Neural-network predictions for possibly hypothetical materials (not calculations)

compound, space group, system, functional, work function [eV]
RhAu3 (111), Pm-3m, -, ML-r2SCAN meta-GGA, 5.3
Ba9Zr2Mn3C8N3 (021), Cmmm, -, ML-r2SCAN meta-GGA, 2.1
TmPdGe (010), Imm2, -, ML-r2SCAN meta-GGA, 3.9
Ta2Sn (103), Pnma, -, ML-r2SCAN+rVV10, 4.4
Li2RuGe3 (0001), P6_3/mmc, -, ML-r2SCAN meta-GGA, 3.5
body-centered cubic Sr (110), -, -, ML-r2SCAN meta-GGA, 2.7
Pd2CoB (110), I-4, -, ML-r2SCAN meta-GGA, 4.6
DyPt2Ga5, I4/mmm, (001) surface, ML-r2SCAN meta-GGA, 3.9
Pa2Fe, I4/mcm, (112) surface, ML-r2SCAN+rVV10, 3.4
Ca2LaZn (310), I4/mmm, -, ML-r2SCAN meta-GGA, 2.9
Sc2MoC3 (10-11), P-3m1, -, ML-r2SCAN+rVV10, 3.4
Ti3VMo (301), P2_1/m, -, ML-r2SCAN meta-GGA, 4.1